These calculated values have been blurred a little, so none is exact.

If you need the conduction band offset Ec(In₀.₄₃₇₅Al₀.₅₆₂₅As₀.₁₈₇₅Sb₀.₈₁₂₅) − Ec(AlSb) for the interface of AlSb with In₀.₄₃₇₅Al₀.₅₆₂₅As₀.₁₈₇₅Sb₀.₈₁₂₅ (substrate: GaSb(001)), approximate HSE06 + spin-orbit coupling gives -0.02 eV.
Checked the approximate r2SCAN with HSE06 band edges barrier height ΦBn for the interface between PtAl₂ and AlGaN₂(000-1) (remark: this method failed its lab check) and got about 2.20 eV.
The approximate r2SCAN with HSE06 band edges functional places the barrier height ΦBp for the interface between ZrNi₂Si₂ and AlN(10-10) (remark: this method failed its lab check) at about 3.2 eV.
If approximate r²SCAN is used for Mn migration by the vacancy mechanism in NiSi (Pnma, orthorhombic, on Ni's site, paired with a vacancy of Ni), the resulting three-dimensional migration energy is about 2.5 eV.
For a system consisting of a film of RbI(100) on Ba₂ZrO₄(001), the approximate r2SCAN+rVV10 with HSE06 band edges conduction band offset Ec(RbI) − Ec(Ba₂ZrO₄) is about -0.6 eV.
Q: What is the approximate r²SCAN GB segregation energy at the energetically preferred site for the Sr impurity in Pd at T = 400 K? A: -1.67 eV.
With the approximate r²SCAN functional, the unrelaxed work of separation for the Ir₃Sc/HfSiO₄ interface (remark: a learned potential made the glass) works out to 1.86 J m⁻².
In approximate r2SCAN+rVV10 with HSE06 band edges, the conduction band offset Ec(Sb₂Te₃) − Ec(MoSi₂N₄) associated with a bilayer with Sb₂Te₃ on top of MoSi₂N₄ is about -0.9 eV.
For a defect pair of the gallium vacancy and the antimony vacancy (V_Ga–V_Sb) in cubic GaSb, the metastable E_CBM - E(-/2-) at the approximate HSE level of theory is about 0.9 eV.
When a defect pair of a gallium-on-zinc antisite and tin on the gallium site (Ga_Zn–Sn_Ga) in InGaZnO₄ (P2/m, long-range-ordered alloy) is treated with approximate HSE, the pair binding energy for neutral defects (energy released on pairing) is -0.3 eV.
Here the metastable E(2-/3-) - E_VBM for a defect pair of strontium on the lanthanum site and the lanthanum vacancy (Sr_La–V_La) in hexagonal La₂O₃ (remark: the host may rearrange around Sr_La–v_La(-2)) is given by approximate HSE as 2.14 eV.
Going by approximate HSE, the pair binding energy for neutral defects (energy released on pairing) for S on O's site next to S on O's site in beta-Ga2O3 (C2/m) should be about 0.2 eV.
We consider C for Ge in plane 2 (site 3, with 1 Ge and 3 Si as neighbours) at a contact of amorphous Ti0.33(Si,Ge)0.67 on Si0.5Ge0.5, sample 1, for which the approximate HSE06 + spin-orbit coupling ΔΦBn is 0.00 eV.
System: a defect pair of titanium on the hafnium site and yttrium on the hafnium site (Ti_Hf–Y_Hf) in zircon-type HfSiO₄; functional: approximate HSE; pair binding energy for neutral defects (energy released on pairing): about 0.5 eV.
[approximate r²SCAN] The relative energy (Ge site in bulk-like Si₀.₇₅Ge₀.₂₅ vs. main interface site) for thallium occupying germanium or silicon sites at the interface of silicon grown on (001)-oriented Si₀.₇₅Ge₀.₂₅ (areal density 1.66 × 10¹⁴ cm⁻²) (remark: the alloy is an ordered stand-in) is 0.06 eV.
The pair binding energy for neutral defects (energy released on pairing) for a defect pair of a substitutional beryllium dopant and a substitutional silicon dopant (Be_C–Si_C) in C (Fd-3m), according to approximate HSE, is about 2.9 eV.
Using approximate r²SCAN, we find that the upper bound to the energy barrier for 2D migration in the (0 0 1) plane for diffusion of interstitial hydrogen in InGaAs₂ (P-4m2, ordered zinc-blende, q=+1) is about 0.8 eV.
For a film of Rb₂SnCl₆(100) on RbCl(100), approximate r2SCAN+rVV10 with HSE06 band edges gives the valence band offset Ev(Rb₂SnCl₆) − Ev(RbCl) as about 0.1 eV.
